Estimates, from a fitted model

Columns: ML-estimated enthalpy of formation [eV per atom]; ML-estimated bulk modulus [GPa]; ML-estimated T_m [kelvins]
CuGeF₆ | -2.39, 24.5, 798
Cs₂ReBr₆ | -1.27, 12.8, 908
Li₂GeBr₄ | -1.27, 18.0, 591
BaN | -0.64, 32.2, 1139
Nb3.34Si0.66 | -0.28, 184, 2198
MgRu₀.₉₅Mn₀.₀₅O₃ | -1.94, 187, 1637
SiCO4 | -2.29, 26.7, 868
SZn₅ (P3̄m1) | -0.27, 62, 846
KAs₃ | -0.25, 14.2, 730
BaAl₃ | -0.27, 45.7, 1323
Rh₂FeAl | -0.65, 212, 1774
Cr5Ge (P-3m1) | -0.07, 139, 1703
Na3YP3Br3O18 | -1.55, 39.2, 821
Li2N2 | -0.33, 47.1, 856
K₃O | -0.91, 10.9, 703
KY₀.₁₅Lu₀.₈₅F₄ (I4₁/a) | -3.98, 54, 1186
Cs₂RbErCl₆ (Fm3̄m) | -2.49, 17.7, 1142
AlBr₃H₃N | -0.95, 10.4, 442
AsO | -1.04, 15.5, 645
Y₂Al | -0.39, 58, 1398
Sr1.7Ba0.3IN | -1.34, 44.7, 1444
Rb₂AgCl₃ | -1.72, 20.2, 725
K₃TaO₄ | -2.51, 40.9, 1342
LiAgTe | -0.62, 40.3, 1067
CoBi | 0.10, 107, 1178
YIn₂Pt | -0.82, 98, 1621
Ni₂Sn | -0.23, 156, 1326
Rb₃Cd₂PdF₉ | -2.51, 59, 1111
HfTlPt₂ (Fm3̄m) | -0.73, 168, 1837
K₈Cd₂Pd₃Cl₂₄ | -1.45, 18.6, 680
platinum(IV) bromide | -0.36, 16.3, 510
AlCr | -0.16, 124, 1687